Task: estimate the ML-r²SCAN+rVV10 with HSE06 band edges result for Li-terminated LiAlO₂(101) covered by Ga(010).
Answer: Φ_Bn 2.69 eV

Q: What does ML-r2SCAN give for tetragonal EuMg(CO₃)₂ [P4/nmm, No. 129]?
A: The K_0 is 95 GPa.

Q: What does ML-r2SCAN give for orthorhombic magnesium phosphate hydroxide [P2₁2₁2, No. 18]?
A: The estimated VBM–CBM gap is 5.92 eV.

Q: What does ML-DD-RSH-CAM give for Ta on Nb's site in Sr2NbN3 [C2/c] (remark: further charges may be stable)?
A: The (+1/0) CTL above the VBM is 0.48 eV.

Q: What does ML-r2SCAN give for one strontium and one rhodium atom with their lattice sites swapped in orthorhombic SrRhO₃ [Cmcm, No. 63] (charge: 0)?
A: The formation energy of a close antisite pair is 4.82 eV.

Q: What does ML-r2SCAN give for the (001) tetragonal HfFeCu₂ surface [P4/mmm, No. 123]?
A: The surface energy per unit area is 2.03 J/m².

Task: estimate the ML-RPBE result for the (131) orthorhombic VRh₂W₃ surface [Cmmm, No. 65].
Answer: RPBE adsorption energy of O -1.71 eV

Task: estimate the ML-r²SCAN+rVV10 result for monolayer MoSi2N4 on Sn(100).
Answer: ideal work of separation (unrelaxed) 0.32 J/m²

Task: estimate the ML model of a learned potential result for amorphous Ge28Si12Te60.
Answer: ρ_mass 4.93 g cm⁻³

Task: estimate the ML-r2SCAN result for a neutral Se vacancy defect (Vac_Se) in monoclinic Hf₁₀In₄GaSe₈S₁₂ [C2/m, No. 12] (Se-rich).
Answer: defect formation enthalpy ΔH_f 3.75 eV

Task: estimate the ML-r²SCAN+rVV10 result for bcc W(110)/CO₂(111) [Fm3̄m] (remark: this method failed a lab check).
Answer: work per unit area to separate the interface into two free surfaces 0.59 J/m²

Task: estimate the ML-r2SCAN result for P as a dilute alloying solute in hexagonal zirconium [P6₃/mmc, No. 194].
Answer: enthalpy of solution from the pure element -1.48 eV